crystal; space group; case; functional; remark; result
Co(0001) in contact with Ta-terminated Ta2B(001); -; -; ML-r2SCAN+rVV10; this method failed a lab check; interfacial work of separation 5.08 J/m2
Pd on GaN(0001); -; -; ML-r2SCAN; -; interface energy per unit area 0.17 J/m2
amorphous Si84Fe16 oxynitride with 51% N; -; -; ML-r2SCAN+rVV10; a learned potential made the glass; formation energy -1.80 eV atom⁻¹
FeCo2B; Pnma; (100) surface; ML-r2SCAN; -; surface formation energy 2.75 J/m2